Crystal  Space group  Case  Theory  Remark  Result
C$_2$H$_4$Cs$_2$N$_8$O$_2$  No. 14  -  ML-r²SCAN+rVV10  -  G-modulus 9 GPa
Pt$_3$Zn$_2$Sb  No. 166  -  ML-r2SCAN  -  predicted band gap E$_g$ 0.0 eV
bcc Mo (110)/orthorhombic SrSi$_6$N$_8$ (010) stack  -  -  ML-r²SCAN+rVV10  this method failed a lab check  work of interfacial separation 3.0 J m⁻²
TaLaCaBaO$_6$  No. 2  Sn$_{Ta}$  ML-r²SCAN with HSE06 band edges  further charges may be stable  E(+1/0) - E$_{VBM}$ 0.8 eV
Bi$_{28}$Ga$_3$Ba$_6$Sb$_2$  No. 47  -  ML-r²SCAN+rVV10  -  predicted band gap E$_g$ 0.0 eV
AlOF  No. 63  -  ML-r²SCAN+U+rVV10 and HSE06  -  ε$_s$ 6.0
CaMoO$_4$ (001) with a W (110) overlayer  -  -  ML-r²SCAN+rVV10  this method failed a lab check  work of separation (WoS) 1.7 J m⁻²
tetragonal SnF$_4$ (001)/cubic SiGe (110) interface  -  -  ML-r²SCAN+rVV10 with HSE06 band edges  -  hole barrier from the film into the substrate -5.2 eV
ZrSi$_2$N$_4$  No. 144  Al$_{Si}$  ML-r²SCAN with HSE06 band edges  further charges may be stable  E(0/-1) - E$_{VBM}$ 0.6 eV
amorphous (SiO$_2$)$_{0.86}$(TiO$_2$)$_{0.14}$  -  -  an ML model of a learned potential  -  volumetric mass density 2.3 g/cc
Mn$_2$Sc$_2$MgO$_8$  No. 5  -  ML-r²SCAN+U  -  bulk modulus B 139 GPa
AuLa$_2$Rb$_3$S$_4$  No. 166  neutral Va$_{S}$, in the sulfur-rich limit  ML-r2SCAN  -  E$_f$ 5.1 eV
Rb$_2$PbO$_6$H$_6$  No. 148  -  ML-r2SCAN  -  ε$_s$ 8
Pb$_2$Ca$_2$Sr$_3$O$_9$  No. 161  -  ML-r2SCAN  -  predicted band gap E$_g$ 1.9 eV
TiScLaBaO$_6$  No. 4  -  ML-r2SCAN  -  ε$_s$ 52
Sc$_3$PrO$_6$  No. 72  -  ML-r2SCAN  -  optical dielectric constant 4.4
PbSnO3/KTaO3 on SrSnO3(001)  -  -  an ML model of a dielectric-dependent hybrid+SOC  this method failed a lab check  hole barrier from the first layer into the second layer 0.5 eV
TiRa$_3$Sb$_4$O$_3$  No. 1  (001) surface plane, from the bulk band edges  ML-r²SCAN+rVV10  -  ionization energy 3.3 eV
Ba$_2$Sm$_2$GeO$_7$  No. 113  -  ML-HSE06  -  optical dielectric constant 3.5
rocksaline MgMoN$_2$ (10$\bar{1}$0)/tetragonal BaCu$_2$O$_2$ (100) interface  -  -  ML-r²SCAN+rVV10 with HSE06 band edges  -  hole barrier from the film into the substrate 2.1 eV
Si0.9375Ge0.0625/Si0.4375Ge0.5625 on Si0.875Ge0.125(001)  -  -  ML-HSE06+SOC  this method failed a lab check  hole barrier from the first layer into the second layer -0.5 eV
Ag$_5$B$_3$Mo$_6$Pd$_7$  No. 140  -  ML-r2SCAN  -  G-modulus 62 GPa
amorphous Sb39As4Se40Si17  -  -  ML-r²SCAN with HSE06's shift  a learned potential made the glass; this method failed a lab check  predicted optical band gap E$_g$ from the Tauc plot 0.9 eV
Ir$_7$Ga$_8$Zr$_3$Y  No. 225  -  ML-r2SCAN  -  unscreened plasma frequency 2.8 eV
Pnma SrSnO3(010) on P63/mmc MoTe2(0001)  -  -  ML-r²SCAN+rVV10 with HSE06 band edges  -  hole barrier from the film into the substrate -1.5 eV
monolayer GaTe on CuZn(110)  -  -  ML-r²SCAN+rVV10  -  work per unit area to rigidly separate the interface 0.4 J m⁻²
BeMgSr$_9$Sb$_4$As$_6$  No. 12  -  ML-r²SCAN+rVV10  -  r2SCAN-BTE orientationally averaged lattice thermal conductivity at 300 K in the isotopically pure limit 1.6 W m-1 K-1
interface of β-Ga$_2$O$_3$ with β-Al$_{0.5}$In$_{0.5}$GaO$_3$ grown on β-Al$_{0.5}$Ga$_{1.5}$O$_3$(010)  -  -  an ML model of a dielectric-dependent hybrid+SOC  this method failed a lab check  electron barrier from the first layer into the second layer -0.2 eV
interface of ZnCdSe (43.75% Zn) with AlAs grown on InP(001)  -  -  ML-HSE06+SOC  this method failed a lab check  hole barrier from the first layer into the second layer -0.5 eV
CeP$_2$S$_6$  No. 84  (121) surface plane  ML-r²SCAN+rVV10  -  E$_{surf}$ 0.3 J m⁻²
LaAgSeS  P4/nmm  (101) surface, from the bulk band edges  ML-r2SCAN  -  ionization energy 5.4 eV
SnTiO$_3$  No. 221  -  ML-r2SCAN  -  electron band mass 0.7 mₑ